Estimates for ideal, clean interfaces

I4/mmm Pa(101) on P63mc MgTe(10-10); ML-estimated r2SCAN+rVV10 (remark: this method failed a lab check: work of separation); ideal work of separation (W_sep): 1.2 J/m^2
R-3m KTbS2(10-14) on F-43m InP(110); ML-estimated r2SCAN+rVV10; ideal work of separation (W_sep): 0.6 J/m^2
cubic NiAl(111) covered by cubic YAg(110); ML-estimated r2SCAN+rVV10; ideal work of separation (W_sep): 3.2 J/m^2
I4/mcm Nb5Si3(100) on P-421c Pd4S(001); ML-estimated r2SCAN+rVV10; ideal work of separation (W_sep): 4.9 J/m^2
cubic SrMg(111) covered by cubic Mo3Si(111); ML-estimated r2SCAN+rVV10; ideal work of separation (W_sep): 2.5 J/m^2
P4/nmm Ta2Se(001) on P63/mmc Ru(10-11); ML-estimated r2SCAN+rVV10; ideal work of separation (W_sep): 1.7 J/m^2
hexagonal SrAs(10-10) covered by hexagonal Ti(0001); ML-estimated r2SCAN+rVV10 (remark: this method failed a lab check: work of separation); ideal work of separation (W_sep): 2.3 J/m^2
cubic BAs(110) covered by tetragonal FeNi(100); ML-estimated r2SCAN+rVV10 (remark: this method failed a lab check: work of separation); ideal work of separation (W_sep): 2.7 J/m^2
orthorhombic CdP2(010) covered by tetragonal CaMoO4(001); ML-estimated r2SCAN+rVV10; ideal work of separation (W_sep): 0.4 J/m^2
orthorhombic Ba3GeO(010) covered by cubic ZrB12(100); ML-estimated r2SCAN+rVV10 (remark: this method failed a lab check: work of separation); ideal work of separation (W_sep): 1.8 J/m^2
monoclinic BiVO4(010) covered by trigonal Rb2PtC2(10-10); ML-estimated r2SCAN+rVV10; ideal work of separation (W_sep): 0.7 J/m^2
6H SiC(10-10) covered by tetragonal RuO2(110); ML-estimated r2SCAN+rVV10 (remark: this method failed a lab check: work of separation); ideal work of separation (W_sep): 3 J/m^2
Fd-3m HfMo2(100) on Fd-3m LaRu2(100); ML-estimated r2SCAN+rVV10; ideal work of separation (W_sep): 5.5 J/m^2
Cmcm NiB(010) on P63/mmc Ti3Al(20-21); ML-estimated r2SCAN+rVV10; ideal work of separation (W_sep): 3.9 J/m^2
tetragonal PbClF(001) covered by trigonal CaMg2As2(10-11); ML-estimated r2SCAN+rVV10; ideal work of separation (W_sep): 0.4 J/m^2
Ni(001) on a LaAlO3(10−14) substrate; ML-estimated r2SCAN+rVV10 (remark: this method failed a lab check: a work of adhesion's change between two substrates); separation work: 1.6 J/m^2
cubic Nb(110) covered by tetragonal V3B2(110); ML-estimated r2SCAN+rVV10; ideal work of separation (W_sep): 5.8 J/m^2
orthorhombic BiTaO4(010) covered by cubic ZrIr3(111); ML-estimated r2SCAN+rVV10 (remark: this method failed a lab check: work of separation); ideal work of separation (W_sep): 1.6 J/m^2
tetragonal V3B2(100) covered by tetragonal Y2BiO2(103); ML-estimated r2SCAN+rVV10; ideal work of separation (W_sep): 2.3 J/m^2
tetragonal TeO2(110) covered by orthorhombic Ba2ZnAs2(110); ML-estimated r2SCAN+rVV10; ideal work of separation (W_sep): 1.4 J/m^2
P6/mmm YSi2(10-11) on Cmcm SrSn(111); ML-estimated r2SCAN+rVV10; ideal work of separation (W_sep): 1.1 J/m^2
Zr(0001) on a β-gallia-type Ga2O3(100) substrate; ML-estimated r2SCAN+rVV10 (remark: this method failed a lab check: a work of adhesion's change between two substrates); separation work: 2.2 J/m^2
tetragonal CdZnTe2(100) [zincblende (110)] covered by orthorhombic ZnAs(010); ML-estimated r2SCAN+rVV10; ideal work of separation (W_sep): 0.5 J/m^2
cubic YSe(100) covered by hexagonal Ti3Al(0001); ML-estimated r2SCAN+rVV10; ideal work of separation (W_sep): 1.9 J/m^2